Properties predicted by machine learning for possibly hypothetical materials

crystal & space group & case & method & defect formation energy [eV] \\
\hline
BaCo(PO4)2 & C2/m & neutral O vacancy, O-rich & ML-r2SCAN+U & 1.1 \\
EuRbSiS4 & P212121, no. 19 & neutral V_Rb, under rubidium-rich conditions & ML-r2SCAN+rVV10 & 4.3 \\
TaAlNi2O6 & Fm-3m, no. 225 & neutral V_O, under oxygen-rich conditions & ML-DFT (r2SCAN) & 5.6 \\
RuTi2O7 & Cm, no. 8 & neutral V_Ru, under ruthenium-rich conditions & ML-r2SCAN+rVV10 & 7.0 \\
GaPtZn & P-62m, no. 189 & neutral V_Zn, under zinc-rich conditions & ML-DFT (r2SCAN) & 0.9 \\
MgSb3Ru4O16 & P2, no. 3 & neutral V_O, under oxygen-rich conditions & ML-DFT (r2SCAN) & 3.3 \\
NiZnV8Hf2N2 & I-42m, no. 121 & neutral Vac_Hf, under hafnium-rich conditions & ML-DFT (r2SCAN) & 4.3 \\
FeMg3C2 & P63/m, no. 176 & neutral V_C, under carbon-rich conditions & ML-DFT (r2SCAN) & 1.4 \\
V2MgLa2O & C2/m, no. 12 & neutral Vac_V, under vanadium-rich conditions & ML-DFT (r2SCAN) & 1.1 \\
OsSi4As4 & P1 & neutral As vacancy, As-rich & ML-DFT (r2SCAN) & 3.3 \\
Ac2Cu2O5 & Pbam & neutral O vacancy, O-rich & ML-DFT (r2SCAN) & 2.7 \\
KNbP2O8 & C2/c, no. 15 & neutral V_O, under oxygen-rich conditions & ML-DFT (r2SCAN) & 4.3 \\
TbHf & Pnma, no. 62 & neutral V_Hf, under hafnium-rich conditions & ML-DFT (r2SCAN) & 2.0 \\
Au3IrY3CaSi4 & Pm, no. 6 & neutral V_Ir, under iridium-rich conditions & ML-DFT (r2SCAN) & 2.7 \\
HfTiN2 & P4/mmm & neutral N vacancy, N-rich & ML-DFT (r2SCAN) & 3.2 \\
Zr15SrO31 & P1, no. 1 & neutral V_O, under oxygen-rich conditions & ML-DFT (r2SCAN) & 5.9 \\